ML-r2SCAN+rVV10 with HSE06 band edges gives the point defect Fe_Mg in AgInMg2Te4 (I-42m, no. 121) (remark: further charges may be stable) a (−1/0) charge transition level below the CBM of 0.22 eV.